# Learned estimates of DFT results (not simulated directly)

Calculations on the PbHfO3–YSc0.5In0.5O3 heterointerface on a (001) KTaO3 substrate with an ML model of a dielectric-dependent hybrid with spin–orbit coupling (remark: this method failed a lab check) yield a hole barrier from the first layer into the second of 0.81 eV. With ML-r²SCAN, we obtain for Co0.85Si0.04B0.11 metallic glass (remark: a learned potential made the glass; the modulus is about 15% above a fully relaxed glass's) a Young's modulus of 164 GPa. With ML-r2SCAN+U, we obtain for the (001) surface of Sc2O(SO4) in C2/m an ionization energy of 7.15 eV. With ML-r²SCAN, we obtain for the interface between HfTl and Al2O3 (remark: a learned potential made the glass) a unrelaxed work of separation of 0.87 J/m². Calculations on the Si0.9Ge0.1O1.6–InGaAs2 interface with ML-r2SCAN with hybrid band edges (remark: a learned potential made the glass; this method failed a lab check) yield an electron barrier of 4.31 eV. With ML-r2SCAN with HSE06 band edges, we obtain for a F interstitial (F(i)) in Na3NpF8 in I4/mmm (remark: further charges may be stable) a transition level above valence band (+1/0) of 0.74 eV. With ML-r2SCAN+D4, we obtain for the (0001) surface of Ag3Ba4Te2 in P31m a surface energy of 0.44 J/m2. With ML-r2SCAN+rVV10, we obtain for a film of InBr (110) on Ni3Si (100), coincidence cell 2 (remark: this method failed a lab check) a work of separation of 1.90 J/m². Calculations on the interface between crystalline TiZrN2 and Al2O3 with ML-r²SCAN (remark: a learned potential made the glass; this method failed a lab check) yield an effective work function of 3.21 eV. With ML-r2SCAN+rVV10 with HSE06 band edges, we obtain for a Mg (10-11)/Sr2TiO4 (001) stack (remark: this method failed a lab check) an electron barrier of 0.00 eV. Calculations on the AlP–InGaP (43.75% In) heterointerface on a (001) GaAs substrate with ML-HSE06 with spin–orbit coupling (remark: this method failed a lab check) yield a hole barrier from the first layer into the second of -0.43 eV. With ML-r2SCAN+rVV10, we obtain for the (11-20) surface of KPrSnTeSe2 in P3m1 (remark: 4f levels left out) an ionization energy of 4.35 eV. Calculations on monolayer HfSe2 on Mg(0001) with ML-r2SCAN+rVV10 with HSE06 band edges (remark: this method failed a lab check) yield an electron barrier of 0.19 eV. Calculations on the (001) surface of InGaAs2 in I-42d with ML-r2SCAN+rVV10 yield a surface energy of 0.96 J/m2. With ML-r²SCAN, we obtain for Cu2RuZrO6 in C2/m a shear modulus of 75 GPa. Calculations on 1L WS2 contacted by CuZn (110) with ML-r2SCAN+rVV10 yield a unrelaxed work of separation of 0.53 J/m². Calculations on BPt2Ge2 in P4/nmm with ML-r²SCAN yield a predicted band gap of 0.00 eV. With ML-r2SCAN+rVV10, we obtain for a film of TiRe (111) on Si3Ge (112) [diamond structure (110)] (remark: this method failed a lab check) a work of separation of 4.41 J/m². Calculations on Co2GaSn in Fm-3m with ML-r²SCAN yield a formation energy of 0.05 eV/atom. Calculations on a film of Ag2O (110) on cubic PbTiO3 (110), coincidence cell 2 with ML-r2SCAN+rVV10 (remark: this method failed a lab check) yield a work of separation of 1.11 J/m². Calculations on an Al dopant on a Si site (AlSi) in ordered SiSe0.5S1.5 in Cm with ML-r2SCAN+rVV10 with HSE06 band edges (remark: further charges may be stable) yield a transition level above valence band (0/-1) of 1.08 eV. With ML-r²SCAN, we obtain for Sn on a c-BN (001) substrate an interface energy of 4.62 J/m². With ML-r²SCAN, we obtain for the interface between AuHf and ZrO2 (remark: a learned potential made the glass; this method failed a lab check) an effective work function of 3.73 eV. Calculations on a Pt2B (0001)/Ba3GeO (010) stack with ML-r2SCAN+rVV10 with HSE06 band edges (remark: this method failed a lab check) yield an electron barrier of 0.82 eV.